At the ML-r2SCAN+U level, MoP4O12 (space group C2/c, #15) shows an energy separation to the next conduction band of the same spin of 0.03 eV.

At the ML-r2SCAN+U level, VAlZnO4 (space group Imma, #74) shows a mass density of 4.87 g cm⁻³.

According to ML-r²SCAN, Sm4Ge5Si2 (space group P2/m, #10) has a R(550 nm) of 55.7 %.

At the ML-r2SCAN+U level, MnSb4O12 (space group P1, #1) shows a largest sphere-integrated spin magnetisation of 2.59 Bohr magnetons.

According to ML-r2SCAN+rVV10, GaSc4Te2S (space group P2/m, #10) has an atomisation energy per atom including spin-orbit effects of 4.78 eV per atom.

According to ML-r²SCAN, Rh4MgLa2Sb3 (space group P-4m2, #115) has an atomisation energy per atom including spin-orbit effects of 4.71 eV per atom.

At the ML-r2SCAN + SOC level, ZnSnF4 (space group P3112) shows an energy separation of the spin-split conduction bands of 1.0 meV.

According to ML-r²SCAN, Bi4I3O12 (space group Im-3, #204) has an E_coh of 3.28 eV per atom.

According to ML-r2SCAN+rVV10, bcc W (110) on a hexagonal Ho (0001) substrate has a junction contact potential of 1.57 eV.

According to ML-r²SCAN, Ni4Ga8Ba15 (space group P-3m1, #164) has a longitudinal sound velocity of 2.65 km/s.

At the ML-r²SCAN level, Ba8Ag18As3P4 (space group C2221) shows a resistivity–mean free path product along the best axis of 42.5 ×10⁻¹⁶ Ω m².

According to ML-r²SCAN, CaNiN2 (space group C2/m) has a volume magnetization μ_0M of 0.006 T.